formula; symmetry; system; theory; remark; result
In2BSb3; I-4m2, tetragonal; neutral missing In atom, in the indium-rich limit; ML-r²SCAN+rVV10; -; E_f 1.91 eV
amorphous N45B35Ta20; -; -; ML-r2SCAN meta-GGA; a learned potential made the glass; formation energy per atom (E_form) -0.94 eV per atom